Machine-learning estimates, not calculations

Formula  System  Functional  Result
wurtzite GaN  tin replacing a gallium atom paired with a N_i interstitial  estimated HSE06  reaction energy gain for Sn_Ga(+1) + N_i(0) → Sn_Ga–N_i(+1) -0.13 eV
4H-SiC  Li_Si-Li_i complex  ML-predicted HSE06  Fermi-level-dependent binding energy at the valence band's top 0.95 eV
monoclinic Ga2O3  Li on Ga's site next to a vacancy of Ga  ML-predicted HSE06  fixed-charge binding energy for Li_Ga(-2) + v_Ga(-1) → Li_Ga–v_Ga(-3) -0.24 eV
monoclinic HfO2  complex of Ta substituting for Hf and W substituting for Hf  estimated HSE06  complex binding energy, Ta_Hf(0) + W_Hf(-1) → Ta_Hf–W_Hf(-1) 0.17 eV